| compound | functional | remark | modulus of elasticity in tension [GPa] |
|---|---|---|---|
| a-Y<sub>18.7</sub>Lu<sub>12.5</sub>Si<sub>10.4</sub>O<sub>40.3</sub>N<sub>18.1</sub> | ML-r2SCAN+rVV10 | a learned potential made the glass | 113 |
| a-TiTe (atomic ratio Ti:Te = 47:53) | ML-r2SCAN | a learned potential made the glass; the modulus is about 15% above a fully relaxed glass's | 46.6 |
| amorphous TaNi alloy (atomic ratio Ta:Ni = 62:38) | ML-r2SCAN | a learned potential made the glass; the modulus is about 15% above a fully relaxed glass's | 146 |
| amorphous Cu<sub>7</sub>Al<sub>3</sub> alloy | ML-r2SCAN | a learned potential made the glass; the modulus is about 15% above a fully relaxed glass's | 105 |
| a-FeCuBP (atomic ratio Fe:Cu:B:P = 47:7:29:17) | ML-r2SCAN | a learned potential made the glass; the modulus is about 15% above a fully relaxed glass's | 176 |
| a-Zr–P–N (40 at.% Zr, 16 at.% P and 44 at.% N) | ML-r2SCAN | a learned potential made the glass; the modulus is about 15% above a fully relaxed glass's | 154 |
| a-Ge<sub>23.9</sub>Ti<sub>4.2</sub>Pb<sub>3.5</sub>La<sub>3.5</sub>O<sub>64.9</sub> | ML-r2SCAN+rVV10 | a learned potential made the glass | 57 |
| amorphous Si81Ta19 oxynitride with 33% N | ML-r2SCAN+rVV10 | a learned potential made the glass | 115 |
| amorphous FeAlB alloy (atomic ratio Fe:Al:B = 85:7:8) | ML-r2SCAN | a learned potential made the glass; the modulus is about 15% above a fully relaxed glass's | 148 |
| a-Hf<sub>34.3</sub>Sc<sub>5.6</sub>O<sub>26.5</sub>N<sub>33.7</sub> | ML-r2SCAN+rVV10 | a learned potential made the glass | 163 |
| a-Zr<sub>21.3</sub>Bi<sub>17.4</sub>O<sub>46.6</sub>N<sub>14.7</sub> | ML-r2SCAN+rVV10 | a learned potential made the glass | 91 |
| a-AlSrOx (Al:Sr = 81:19) | ML-r2SCAN+rVV10 | a learned potential made the glass | 111 |
| a-Hf<sub>24.9</sub>Lu<sub>10.2</sub>O<sub>65</sub> | ML-r2SCAN+rVV10 | a learned potential made the glass | 141 |
| a-W<sub>18.2</sub>Ti<sub>6.6</sub>Ba<sub>3.7</sub>O<sub>71.5</sub> | ML-r2SCAN+rVV10 | a learned potential made the glass | 42.0 |
| a-Zr<sub>30.8</sub>La<sub>6.8</sub>O<sub>43.7</sub>N<sub>18.7</sub> | ML-r2SCAN+rVV10 | a learned potential made the glass | 129 |
| a-Hf<sub>16.3</sub>Ga<sub>12.8</sub>Te<sub>6.4</sub>O<sub>64.5</sub> | ML-r2SCAN+rVV10 | a learned potential made the glass | 105 |